Machine-learning estimates, not calculations

Crystal  System  Method  Result
corundum Al2O3  vacancy-assisted diffusion of substitutional As on O sites, q = +3  surrogate HSE06  migration barrier 2.57 eV
monoclinic HfO2  Se–Sr defect pair (Se_{O}–Sr_{Hf})  ML-estimated HSE06  binding energy (positive if they attract) (Se_O(0) + Sr_Hf(-2) → Se_O–Sr_Hf(-2)) 0.48 eV